# ML estimates

When SnAgGa4Nb4Mn6 (#115) is calculated with ML-r²SCAN, the unscreened plasma energy of free electrons is 2.41 eV.
We ran ML-r²SCAN on PdBa2Ge6 (#164) and found that its unscreened plasma energy of free electrons is 3.53 eV.
When Ti23Mg8N10 (#147) is calculated with ML-r²SCAN, the unscreened plasma energy of free electrons is 2.05 eV.
When SrZn2Ni (#123) is calculated with ML-r²SCAN, the unscreened plasma energy of free electrons is 5.03 eV.